Machine-learning estimates, not calculations

Formula & Theory & Ideal work of separation (W$_{sep}$) [J m⁻²] \\
\hline
F-43m GaAs(110) on Fm-3m K2Te(111) & estimated r²SCAN+rVV10 & 0.22 \\